Approximate values: calculated results with some random noise added.

With the approximate r²SCAN functional, the E$_m$ (3D, upper bound) for gallium-vacancy-assisted migration of gallium-site tin in β-Ga$_2$O$_3$ (C2/m, q = -2) (remark: r2SCAN's barrier changed by -0.33 eV from the smaller supercell to the larger, so it may not be converged in the cell's size) works out to 4.6 eV.
When rhodium-vacancy-assisted migration of rhodium-site cobalt in Rh is treated with approximate r²SCAN, the E$_{bind}$ of the vacancy-impurity complex (attractive if > 0) is about -0.08 eV.
The ΔE$_m$ ([0 0 1] direction) for migration of the silver interstitial in α-quartz GeO$_2$ (P3$_1$21, q = +1), according to approximate HSE, is about 0.36 eV.
The table lists the approximate r²SCAN ΔE relative to the closest pair (lowest found, q = -1, d = 4.94 Å) for a nearest-neighbor N$_{O}$–Hf$_{Zr}$ pair in monoclinic O$_2$Zr as 0.1 eV.
In the approximate HSE description of a nearest-neighbor S$_{C}$–O$_{C}$ pair in diamond (C) (remark: O_C–S_C(0) has rearranged away from the named sites), the E$_b$ (energy cost of separating the pair) for neutral defects is about 6.35 eV.
Applied to ZrSe2 on Mo0.75W0.25Te2 (remark: unreliable, as it has next to no gap; this method failed a lab check: barrier for holes), approximate r2SCAN+rVV10 with HSE06 band edges gives the valence band offset of Mo$_{0.75}$W$_{0.25}$Te$_2$ with respect to ZrSe$_2$ as 0.98 eV.
Approximate PBE0 ε(0/-) − E$_v$ for a nearest-neighbor Ti$_{Hf}$–Si$_{Hf}$ pair in hafnon (HfO$_4$Si): about 4.6 eV.
The approximate r2SCAN+rVV10 interfacial work of separation for Ru(0001) on CdF2(111) (fluorite structure) (remark: this method failed a lab check: a work of adhesion's change between two substrates) is 0.65 J/m^2.
We report the approximate HSE partition energy in Si$_{0.5}$Ge$_{0.5}$ relative to Si for interstitial lithium at the interface of Si$_{0.5}$Ge$_{0.5}$ grown on (110)-oriented silicon (1.19×10¹⁴ cm⁻²) (remark: the alloy is an ordered stand-in) as -0.2 eV.
